{"formula": "Sc5SiTe5", "sg": "C2/m, monoclinic", "xc": "ML-r²SCAN+rVV10", "free-carrier plasma frequency [eV]": 2.46}
{"formula": "CsIr2Al9", "sg": "P6/mmm, hexagonal", "xc": "ML-DFT (r2SCAN)", "free-carrier plasma frequency [eV]": 3.33}
{"formula": "BaMg2PtCu", "sg": "P4/nmm, tetragonal", "xc": "ML-DFT (r2SCAN)", "free-carrier plasma frequency [eV]": 4.11}
{"formula": "BaAlSnSb2Ir", "sg": "P-6m2, hexagonal", "xc": "ML-DFT (r2SCAN)", "free-carrier plasma frequency [eV]": 3.41}
{"formula": "Ba15Ag6IrRu5O8", "sg": "P-4m2", "xc": "ML-DFT (r2SCAN)", "free-carrier plasma frequency [eV]": 1.91}
{"formula": "GaSn2Sb", "sg": "P-421m, tetragonal", "xc": "ML-r²SCAN+rVV10", "free-carrier plasma frequency [eV]": 0.96}
{"formula": "Ca5YPt6", "sg": "Cmmm, orthorhombic", "xc": "ML-DFT (r2SCAN)", "free-carrier plasma frequency [eV]": 4.64}
{"formula": "CuMn2GeSe4", "sg": "I-42m, tetragonal", "xc": "ML-DFT (r2SCAN)", "free-carrier plasma frequency [eV]": 0.87}